Crystal, Space group, Case, Theory, Remark, Electron affinity [eV]
KSrPO4, Pnma, "(001) surface, from the bulk band edges", ML-r²SCAN, -, -1.22
SrCuF4(010) surface, "Cmc21, No. 36", from the bulk band edges, ML-HSE06, -, 4.17
PtAu(SO4)2, C2/m, "(51-2) surface, from the bulk band edges", ML-HSE06, -, 6.07
La17TiSn6O36(1-20) surface, "P1, No. 1", from the bulk band edges, ML-r²SCAN, -, 1.83
K7O2IBr2(103) surface, "I4/mmm, No. 139", from the bulk band edges, ML-r2SCAN+rVV10, -, 0.74
Li2PdZnF8(01-1) surface, "P-1, No. 2", from the bulk band edges, ML-HSE06, -, 6.64
KHoW2O8(001) surface, "C2/c, No. 15", from the bulk band edges, ML-r²SCAN, 4f levels left out, 3.77
Ga2SiS(110) surface, "I-42d, No. 122", from the bulk band edges, ML-HSE06, -, 3.47
K4Sc2As4H4PtO19(11-3) surface, "P21, No. 4", from the bulk band edges, ML-HSE06, -, 2.28
SrAl2O6(0001) surface, "P-31m, No. 162", from the bulk band edges, ML-r²SCAN, -, -0.02
S3H6N7NaO2(110) surface, "C2/c, No. 15", from the bulk band edges, ML-HSE06, -, 1.45
GaAlF3(010) surface, "C2/m, No. 12", from the bulk band edges, ML-r2SCAN+U, -, 3.15
CuTiON(01-12) surface, "R3m, No. 160", from the bulk band edges, ML-r²SCAN, -, 3.60
V2GeO4, Pnma, "(100) surface, from the bulk band edges", ML-r2SCAN+U, -, 2.13
BaScLiS3, Cmcm, "(001) surface, from the bulk band edges", ML-r2SCAN+rVV10, -, 3.04
ordered Mg0.5Zn0.5S(010) surface, "Pmc21, No. 26", from the bulk band edges, ML-HSE06, -, 3.17